Surrogate-model predictions

tetragonal RuO2(100)/cubic YPt2(110) junction | ML-predicted r²SCAN+rVV10 | ideal work of separation 3.09 J m⁻²
orthorhombic TiGe2(010)/orthorhombic Ca3VN3(010) junction | ML-predicted r²SCAN+rVV10 (remark: this method failed a lab check: work of separation) | ideal work of separation 1.17 J m⁻²
orthorhombic Ru2Si(100)/orthorhombic PdSi(101) junction | ML-predicted r²SCAN+rVV10 | ideal work of separation 3.89 J m⁻²
P63/mmc Zr3Al3C5(0001) on Fm-3m AgBr(100) | ML-predicted r²SCAN+rVV10 (remark: this method failed a lab check: work of separation) | ideal work of separation 1.73 J m⁻²
tetragonal FeNi(001)/cubic CoGa(110) junction | ML-predicted r²SCAN+rVV10 | ideal work of separation 4.06 J m⁻²
tetragonal Ni3P(110)/tetragonal Hf2Si(001) junction | ML-predicted r²SCAN+rVV10 | ideal work of separation 4.17 J m⁻²
Fm-3m Ir(100) on I4/mcm Zr2Si(211) | ML-predicted r²SCAN+rVV10 | ideal work of separation 5.95 J m⁻²
Cmce CoGe2(110) on I-42d ZnGeAs2(110) | ML-predicted r²SCAN+rVV10 (remark: this method failed a lab check: work of separation) | ideal work of separation 1.66 J m⁻²